ML estimates for real and hypothetical materials (not calculations).

tetragonal RbAlSn in I4/mmm by an ML model of the bands' velocities (r2SCAN, with PBEsol's spin-orbit correction) => intraband plasma energy at the r2SCAN level 1.9 eV
monoclinic Nb2Ru3Ge4 in P2_1/c by ML-DFT-r2SCAN => plasma frequency ω_p 2.2 eV
monoclinic BaMg5Zn5Pd2 in P2 by ML-DFT-r2SCAN => plasma frequency ω_p 3.9 eV
orthorhombic Y2ScP2 in Ima2 by ML-r2SCAN+rVV10 => plasma frequency ω_p 2.1 eV
orthorhombic EuCuSn2 in Cmcm by ML-DFT-r2SCAN => plasma frequency ω_p 3.3 eV
orthorhombic Ba2Pd3 in Cmce by ML-DFT-r2SCAN => plasma frequency ω_p 2.0 eV
tetragonal CaLa2Fe2P3 in P4/mmm by ML-DFT-r2SCAN => plasma frequency ω_p 1.9 eV
hexagonal LaAgAl in P-62m by ML-DFT-r2SCAN => plasma frequency ω_p 2.8 eV
Ca2FeSe in C2/m by ML-r2SCAN+rVV10 => plasma frequency ω_p 1.3 eV
rhombohedral Ir2Pb3 in R-3c by ML-DFT-r2SCAN => plasma frequency ω_p 2.9 eV
triclinic Fe3PdB2 in P-1 by ML-DFT-r2SCAN => plasma frequency ω_p 3.4 eV
tetragonal YPt6Sn in P4/mmm by ML-DFT-r2SCAN => plasma frequency ω_p 3.4 eV
monoclinic Ta7Ti4NbVAu3 in P2_1/m by ML-DFT-r2SCAN => plasma frequency ω_p 2.5 eV
orthorhombic La6Pd5In in Cmmm by ML-DFT-r2SCAN => plasma frequency ω_p 3.8 eV
hexagonal Ca2PtGe2 in P6_3/mmc by ML-DFT-r2SCAN => plasma frequency ω_p 3.5 eV
LaMn3Si2Ni14Sn in P4mm by ML-DFT-r2SCAN => plasma frequency ω_p 2.8 eV